Estimated by a model fitted to DFT

With surrogate r2SCAN+rVV10, we obtain for cubic TmMg (100) on top of tetragonal LaCuOS (102) (remark: this method failed a lab check: work of separation) a work of separation of 2.02 J/m². With surrogate r2SCAN+rVV10, we obtain for tetragonal Zr2Ni (110) on top of CsCl-type TiRe (111) a work of separation of 5.1 J/m². With surrogate r2SCAN+rVV10, we obtain for cubic YPt3 (111) on top of B2 TmTl (110) a work of separation of 3.03 J/m². Calculations on Pm-3m LiTl(100) on I4/mcm Ta5Si3(110) with surrogate r2SCAN+rVV10 yield a work of separation of 2.57 J/m².